Estimated by a model fitted to DFT

| Formula | Space group | Case | Method | Remark | Result |
|---|---|---|---|---|---|
| 4H-SiC | P63mc | S on the C sublattice and Ru at a site normally held by C on neighbouring sites | surrogate HSE06 | shallow levels aren't counted | +5/+4 level, VBM-referenced 0.18 eV |
| monoclinic HfO2 | - | diffusing Cu interstitials carrying total charge -1 | ML-r2SCAN | - | kinetic barrier to long-range diffusion 1.98 eV |